compound  symmetry  functional  direction-averaged linear expansion coefficient α_L(300 K) computed with the r2SCAN functional [10⁻⁶/K]
Sr2ZnTeO6  P31c  ML-r²SCAN, quasi-harmonic to first order  11.6